Surrogate-model predictions (not simulated directly):

Q: What does ML-r²SCAN+rVV10 give for Pnma Ca2Si(001) on Pnma CuSbS2(100) (remark: this method failed a lab check)?
A: The ideal work of separation (W<sub>sep</sub>) is 1.74 J m-2.